Crystal  Symmetry  System  Functional  Migration barrier [eV]
ScGa<sub>3</sub>P<sub>4</sub>  #215  migration of the Sc interstitial, ion charge: 3, path: the easiest  ML-r2SCAN on a learned potential's paths  1.18
UCdBa<sub>2</sub>O<sub>6</sub>  #225  migration of the Cd interstitial, ion charge: 2, path: the easiest  ML-r2SCAN on a learned potential's paths  0.28
MgCa<sub>2</sub>SeS<sub>2</sub>  #156  Ca vacancy hopping, ion charge: 2, path: the easiest  ML-r2SCAN on a learned potential's paths  1.31
CrScBC  #186  C vacancy hopping, path: the easiest  ML-r2SCAN on a learned potential's paths  2.65
NiV<sub>2</sub>B<sub>2</sub>  #71  B vacancy hopping, path: the easiest  ML-r2SCAN on a learned potential's paths  2.12
C<sub>4</sub>H<sub>3</sub>N<sub>3</sub>O  #33  C vacancy hopping, ion charge: 2, path: the easiest  ML-r2SCAN on a learned potential's paths  1.01
Ti<sub>3</sub>Mg<sub>3</sub>Sr<sub>10</sub>O<sub>17</sub>  #139  migration of the Mg interstitial, ion charge: 2, path: the easiest  ML-r2SCAN on a learned potential's paths  1.02
ordered Cd<sub>0.75</sub>Zn<sub>0.25</sub>O  #31  O vacancy hopping, ion charge: -2, path: the easiest  ML-r2SCAN+U on a learned potential's paths  1.11